These calculated values have been blurred a little, so none is exact

approximate HSE06 predicts that the S–Fe complex (S_N–Fe_Ga) in gallium mononitride (GaN) has a binding energy (Fe_Ga^{-} + S_N^{+} ⇌ (Fe_Ga-S_N)^{0}, isolated defects minus complex) of 0.49 eV.
approximate HSE06 gives Al on Ge's site next to N on O's site in rutile GeO2 (space group P42/mnm) a binding energy (neutral defects, isolated defects minus complex) of -0.26 eV.
approximate HSE06 gives C on Al's site next to a vacancy of O in α-Al2O3 (space group R-3c) (remark: C_Al–v_O(-4) can rearrange into a lower defect; C_Al–v_O(-4) may not be converged; C_Al–v_O can rearrange into a lower defect; the host may rearrange around C_Al–v_O(-4); the host may rearrange around C_Al(-3)) a binding energy (Fermi level at the conduction band minimum, isolated defects minus complex) of 2.14 eV.
approximate HSE06 gives Nb on Hf's site next to interstitial H in monoclinic HfO2 (space group P21/c) a binding energy (Fermi level at the host's own trapped hole's level, isolated defects minus complex) of -0.51 eV.
approximate HSE06 predicts that C on O's site next to Sn on Ga's site in beta-Ga2O3 (space group C2/m) has a binding energy (C_O^{2-} + Sn_Ga^{+} ⇌ (C_O-Sn_Ga)^{-}, isolated defects minus complex) of 1.09 eV.
approximate HSE06 gives the Si–B complex (Si_As–B_Ga) in gallium monoarsenide (GaAs) (remark: B_Ga–Si_As(-1) can rearrange into a lower defect) a binding energy (neutral defects, isolated defects minus complex) of 0.36 eV.
approximate HSE06 predicts that the vacancy–Zr complex (Va_La–Zr_La) in hexagonal lanthanum sesquioxide (space group P-3m1) (remark: the host may rearrange around Zr_La–v_La(+1); the host may rearrange around v_La(0)) has a binding energy (Fermi level at the host's own trapped hole's level, isolated defects minus complex) of 0.26 eV.
approximate HSE06 gives the vacancy–N complex (Va_O–N_O) in monoclinic ordered Hf0.5Zr0.5O2 (space group Pc) (an ordered alloy) (remark: a level of N_O–v_O may be missing) a binding energy (N_O^{-} + Va_O^{+} ⇌ (N_O-Va_O)^{0}, isolated defects minus complex) of 0.36 eV.
approximate HSE06 predicts that the P–C complex (P_Ge–C_Si) in zinc-blende Si0.5Ge0.5 (space group F-43m) (an ordered alloy) (remark: C_Si–P_Ge(+1) can rearrange into a lower defect; C_Si(0) can rearrange into a lower defect) has a binding energy (C_Si^{0} + P_Ge^{+} ⇌ (C_Si-P_Ge)^{+}, isolated defects minus complex) of -0.78 eV.
approximate HSE06 gives the O–B complex (O_i–B_Si) in elemental silicon (Si) a binding energy (neutral defects, isolated defects minus complex) of -0.09 eV.
approximate HSE06 predicts that Al on Si's site next to Ti on Si's site in β-Si3N4 (space group P63/m) has a binding energy (Al_Si^{0} + Ti_Si^{0} ⇌ (Al_Si-Ti_Si)^{0}, isolated defects minus complex) of -0.05 eV.
approximate HSE06 predicts that the F–Ag complex (F_O–Ag_Zn) in zinc monoxide (ZnO) has a binding energy (Ag_Zn^{-} + F_O^{+} ⇌ (Ag_Zn-F_O)^{0}, isolated defects minus complex) of 0.56 eV.